Q: What does ML-r2SCAN+rVV10 give for K8Zr4Te3Se9 in Cmc21, #36?
A: The C12 is 14 GPa.

Task: estimate the ML-r2SCAN+U result for CrZnFe2O6 in P-4, #81.
Answer: C12 156 GPa

Q: What does ML-r2SCAN+rVV10 give for C11H13NO3 in P21, #4?
A: The C12 is 9 GPa.

Q: What does ML-r2SCAN give for Zr4Ti2ZnCo in P21/m, #11?
A: The C12 is 74 GPa.

Task: estimate the ML-r2SCAN result for Mg3Rh4Ni in P4/mmm, #123.
Answer: C12 89 GPa

Task: estimate the ML-r2SCAN+U result for NaNi3(CO3)4 in Pmm2, #25.
Answer: C12 84 GPa

Q: What does ML-r2SCAN give for Ca2Ni5Si4 in Fmmm, #69?
A: The C12 is 56 GPa.

Task: estimate the ML-r2SCAN+U result for AlTiO2 in P2/c, #13.
Answer: C12 100 GPa

Q: What does ML-r2SCAN give for Hf2Zr2Ir2Cu5 in P2/m?
A: The C12 is 129 GPa.

Task: estimate the ML-r2SCAN result for Fe2Co12P7 in P-6, #174.
Answer: C12 158 GPa

Q: What does ML-r2SCAN give for Zr3Nb2Si6GeO in R-3m, #166?
A: The C12 is 94 GPa.

Q: What does ML-r2SCAN give for Y4PdIn2Al in R-3m?
A: The C12 is 51 GPa.

Task: estimate the ML-r2SCAN+rVV10 result for CuNb2Te4 in Fd-3m, #227.
Answer: C12 56 GPa

Q: What does ML-r2SCAN give for Ba3Co10GeO20 in C2/m, #12?
A: The C12 is 88 GPa.

Q: What does ML-r2SCAN+rVV10 and r2SCAN give for C6H9BrN4O in P-1, #2?
A: The C12 is 11 GPa.

Q: What does ML-r2SCAN give for K4PtO4 in P42/n, #86?
A: The C12 is 27 GPa.

Task: estimate the ML-r2SCAN result for CaRhGa in P4/nmm, #129.
Answer: C12 44 GPa

Task: estimate the ML-r2SCAN result for Yb3Se4 in C2/m, #12.
Answer: C12 30 GPa

Q: What does ML-r2SCAN give for CaAg2Au4Sn in R-3m, #166?
A: The C12 is 82 GPa.

Task: estimate the ML-r2SCAN result for La3TaMn8 in Pm, #6.
Answer: C12 22 GPa

Task: estimate the ML-r2SCAN+rVV10 and r2SCAN result for Ba5Ga4Te4S7 in Imm2.
Answer: C12 25 GPa

Q: What does ML-r2SCAN give for Sc3Hf3LuTe2 in P-62m, #189?
A: The C12 is 53 GPa.

Task: estimate the ML-r2SCAN+rVV10 result for scandium(III) bromide in R-3, #148.
Answer: C12 11 GPa

Task: estimate the ML-r2SCAN result for Gd7LuNb8O32 in C2, #5.
Answer: C12 105 GPa

Task: estimate the ML-r2SCAN result for Ag4TeS5 in I4/m, #87.
Answer: C12 57 GPa

Q: What does ML-r2SCAN give for BaHg3Al2 in P6/mmm, #191?
A: The C12 is 41 GPa.

Task: estimate the ML-r2SCAN+rVV10 and r2SCAN result for Ca3CdHg3Te4Se3 in P1, #1.
Answer: C12 27 GPa

Q: What does ML-r2SCAN+rVV10 give for Sc2As in P4/nmm, #129?
A: The C12 is 63 GPa.

Q: What does ML-r2SCAN give for Cs3Ti2Al3SnO12 in Imm2?
A: The C12 is 55 GPa.

Q: What does ML-r2SCAN+U give for Zn17CrNi13PdO32 in P21/c, #14?
A: The C12 is 136 GPa.

Task: estimate the ML-r2SCAN result for BaMnNiAs2 in I-4m2, #119.
Answer: C12 24 GPa

Task: estimate the ML-r2SCAN result for K2CaInAs2Os4O20 in Pmmn, #59.
Answer: C12 43 GPa